Estimated by a model fitted to DFT

{"formula": "zinc-blende GaP", "case": "Moᵢ migration, 2+ charge state", "xc": "surrogate DFT (r2SCAN)", "migration barrier [eV]": 1.32}
{"formula": "HfZrO4", "sg": "Pc", "case": "La on Hf's site next to interstitial N, an ordered alloy", "xc": "ML-estimated hybrid DFT (HSE06)", "E_bind (> 0 is attractive) for (La_Hf-Nᵢ) (q = 0) from La_Hf (q = -1) + Nᵢ (q = +1) [eV]": 0.54}
{"formula": "zinc-blende AlAs", "case": "diffusion of the Lu_Al-V_Al complex, 3- charge state", "xc": "ML-hybrid DFT (HSE06)", "migration barrier [eV]": 2.19}
{"formula": "zinc-blende GaAs", "case": "diffusion of the Fe_Ga-V_Ga complex, 2- charge state", "xc": "ML-predicted DFT (r2SCAN)", "migration barrier [eV]": 2}
{"formula": "m-ZrO₂", "case": "Sr_Zr-W_Zr pair", "xc": "ML-hybrid DFT (HSE06)", "E_bind (> 0 is attractive) for (Sr_Zr-W_Zr) (q = +3) from Sr_Zr (q = 0) + W_Zr (q = +2) + h⁺ [eV]": 0.42}
{"formula": "YOF", "sg": "R-3m", "case": "Nb migration by the vacancy mechanism, rhombohedral, on Y's site, paired with a vacancy of Y, charge -1", "xc": "surrogate DFT (r2SCAN)", "migration barrier [eV]": 3.47}
{"formula": "rutile GeO₂", "sg": "P4₂/mnm", "case": "Zn_Ge-Fᵢ pair", "xc": "ML-estimated hybrid DFT (HSE06)", "E_bind (> 0 is attractive) for neutral pair from neutral constituents [eV]": 1.04}
{"formula": "wurtzite GaN", "sg": "P63mc", "case": "Mo on Ga's site next to P on N's site", "xc": "ML-estimated hybrid DFT (HSE06)", "E_bind (> 0 is attractive) for (Mo_Ga-P_N) (q = 0) from Mo_Ga (q = 0) + P_N (q = 0) [eV]": 0.45}
{"formula": "wurtzite BeO", "case": "Asᵢ migration, 1- charge state", "xc": "estimated hybrid DFT (HSE06)", "migration barrier [eV]": 1.02}
{"formula": "zinc-blende BAs", "case": "diffusion of the Ni_B-V_B complex, neutral charge state", "xc": "surrogate hybrid DFT (HSE06)", "migration barrier [eV]": 3.48}
{"formula": "monoclinic HfO2", "sg": "P21/c", "case": "Lu on Hf's site next to a vacancy of Hf", "xc": "ML-hybrid DFT (HSE06)", "remark": "shallow levels aren't counted", "trap level Et − Ev (-/0) [eV]": 1.1}
{"formula": "cassiterite (SnO₂)", "case": "N_O-Liᵢ pair", "xc": "estimated hybrid DFT (HSE06)", "E_bind (> 0 is attractive) for EF at midgap [eV]": 0.01}
{"formula": "LiTaO3", "sg": "R3c", "case": "Pt migration by the interstitial mechanism, rhombohedral, charge +2", "xc": "ML-predicted hybrid DFT (HSE06)", "migration barrier [eV]": 2.17}
{"formula": "alpha-Al₂O₃", "sg": "R-3c", "case": "N_O-Naᵢ pair", "xc": "ML-estimated hybrid DFT (HSE06)", "E_bind (> 0 is attractive) for (N_O-Naᵢ) (q = +2) from N_O (q = +1) + Naᵢ (q = +1) [eV]": -0.13}
{"formula": "3C-SiC", "sg": "F-43m", "case": "S_C-Se_Si pair", "xc": "ML-estimated hybrid DFT (HSE06)", "E_bind (> 0 is attractive) for (S_C-Se_Si) (q = +2) from S_C (q = +2) + Se_Si (q = +1) + e⁻ [eV]": 0.04}
{"formula": "β-Ga₂O₃", "case": "P_Ga-Feᵢ pair", "xc": "surrogate hybrid DFT (HSE06)", "E_bind (> 0 is attractive) for neutral pair from neutral constituents [eV]": 0.61}
{"formula": "hcp Ti", "case": "diffusion of the Mn_Ti-V_Ti complex", "xc": "surrogate DFT (r2SCAN)", "migration barrier [eV]": 0.72}
{"formula": "cubic diamond (C)", "case": "substitutional Ge dopant paired with a vanadium interstitial", "xc": "ML-estimated hybrid DFT (HSE06)", "E_bind (> 0 is attractive) for (Ge_C-vanadiumᵢ) (q = 0) from Ge_C (q = 0) + vanadiumᵢ (q = 0) [eV]": 0.85}
{"formula": "wurtzite AlN", "case": "Ga_Al-Coᵢ pair", "xc": "estimated hybrid DFT (HSE06)", "E_bind (> 0 is attractive) for (Ga_Al-Coᵢ) (q = +3) from Ga_Al (q = 0) + Coᵢ (q = +3) [eV]": 0.02}
{"formula": "fluorite-type CaF₂", "case": "Geᵢ migration, 4+ charge state", "xc": "ML-estimated DFT (r2SCAN)", "migration barrier [eV]": 2.39}
{"formula": "HfSiO4", "sg": "I41/amd", "case": "Al on Si's site next to Mg on Hf's site", "xc": "ML-predicted hybrid DFT (HSE06)", "E_bind (> 0 is attractive) for (Al_Si-Mg_Hf) (q = -3) from Al_Si (q = -1) + Mg_Hf (q = -2) [eV]": -0.74}
{"formula": "InGaAs2", "sg": "P-4m2", "case": "Al migration by the interstitial mechanism, ordered zinc-blende, charge +1", "xc": "ML-estimated hybrid DFT (HSE06)", "migration barrier [eV]": 1.03}
{"formula": "α-quartz SiO2", "sg": "P3221", "case": "Li on Si's site next to interstitial Be", "xc": "estimated hybrid DFT (HSE06)", "E_bind (> 0 is attractive) for (Li_Si-Beᵢ) (q = 0) from Li_Si (q = -2) + Beᵢ (q = +2) [eV]": 4.71}
{"formula": "zinc-blende InP", "case": "Wᵢ migration, 1+ charge state", "xc": "estimated DFT (r2SCAN)", "migration barrier [eV]": 1.07}